{"compound": "In2Zr3Te6", "space_group": "C2/m", "system": "(20-1) surface", "method": "ML-DFT (r2SCAN)", "surface energy [J/m²]": 0.17}
{"compound": "BeCa2Te3", "space_group": "Cmc21", "method": "ML-r2SCAN+rVV10", "bulk modulus [GPa]": 38.4}
{"compound": "Ca2MnTiO6", "space_group": "I4/m", "method": "ML-r2SCAN+U", "bulk modulus [GPa]": 192}
{"compound": "caesium hexafluorotitanate", "space_group": "Fm-3m", "system": "(111) surface plane, from the bulk band edges", "method": "ML-r2SCAN+rVV10", "ionization energy [eV]": 8.45}